Machine-learning estimates for materials that may not exist.

When Bi3SbTe6 in P21/m is calculated with ML-r2SCAN+rVV10 and r2SCAN, the hole polaron stabilization energy is 10 meV.
We ran ML-r2SCAN on CrAg3O4F in P-43m and found that its hole polaron stabilization energy is 72 meV.
We ran ML-r2SCAN+rVV10 and r2SCAN on HfTl2Te3 in P21/m and found that its hole polaron stabilization energy is 11 meV.
When lanthanum fluoride selenide in P63/mmc is calculated with ML-r2SCAN, the hole polaron stabilization energy is 81 meV.
When HgInGaSeS3 in P1 is calculated with ML-r2SCAN, the hole polaron stabilization energy is 39 meV.
When NaRhMo3O8 in P3m1 is calculated with ML-r2SCAN+U, the hole polaron stabilization energy is 109 meV.
We ran ML-r2SCAN on YCuOS in P3m1 and found that its hole polaron stabilization energy is 77 meV.
When MgMn6TeO13 in C2/m is calculated with ML-r2SCAN, the hole polaron stabilization energy is 202 meV.
We ran ML-r2SCAN on Ba2PO4Cl in Ama2 and found that its hole polaron stabilization energy is 294 meV.
We ran ML-r2SCAN on Be3MgS4 in R3m and found that its hole polaron stabilization energy is 88 meV.
When LuTeF in R-3m is calculated with ML-r2SCAN, the hole polaron stabilization energy is 47 meV.
When CsGe in P-43n is calculated with ML-r2SCAN, the hole polaron stabilization energy is 34 meV.
We ran ML-r2SCAN on CuAg2PO4 in P1 and found that its hole polaron stabilization energy is 165 meV.
We ran ML-r2SCAN on Nd2Y3In3Se6O6 in C2/m and found that its hole polaron stabilization energy is 84 meV.
When SrMgTe2 in R-3m is calculated with ML-r2SCAN+rVV10 and r2SCAN, the hole polaron stabilization energy is 39 meV.
We ran ML-r2SCAN on Zn2BaSi2O7 in Cmcm and found that its hole polaron stabilization energy is 303 meV.
We ran ML-r2SCAN+rVV10 and r2SCAN on MgCu2Te2 in R-3m and found that its hole polaron stabilization energy is 15 meV.
We ran ML-r2SCAN on Ba2O3 in R-3 and found that its hole polaron stabilization energy is 280 meV.
We ran ML-r2SCAN on SnMgK2S4 in P-42m and found that its hole polaron stabilization energy is 104 meV.
We ran ML-r2SCAN on lanthanum orthophosphate in I41/a and found that its hole polaron stabilization energy is 341 meV.
We ran ML-r2SCAN on Bi2PrO4Cl in P4/mmm and found that its hole polaron stabilization energy is 156 meV.
When TaAgSr2O6 in P21/m is calculated with ML-r2SCAN, the hole polaron stabilization energy is 133 meV.
When MoCrCa6O15 in Cmcm is calculated with ML-r2SCAN+rVV10 and r2SCAN, the hole polaron stabilization energy is 281 meV.
We ran ML-r2SCAN on calcium tellurite in Pbca and found that its hole polaron stabilization energy is 238 meV.
We ran ML-r2SCAN+rVV10 and r2SCAN on YSbSe3 in P21/m and found that its hole polaron stabilization energy is 30 meV.
When BiY2S4 in P4/nnc is calculated with ML-r2SCAN+rVV10 and r2SCAN, the hole polaron stabilization energy is 53 meV.
We ran ML-r2SCAN+rVV10 and r2SCAN on Cu6Ba4Se14I5Br3 in P21/m and found that its hole polaron stabilization energy is 31 meV.
When K3BH6 in P21/c is calculated with ML-r2SCAN, the hole polaron stabilization energy is 419 meV.
We ran ML-r2SCAN on Al7Ca8Cs3Ge7H12 in P-1 and found that its hole polaron stabilization energy is 41 meV.
We ran ML-r2SCAN on MnBi2SiO6 in R3 and found that its hole polaron stabilization energy is 241 meV.
When TcMg3N4 in C2/m is calculated with ML-r2SCAN, the hole polaron stabilization energy is 86 meV.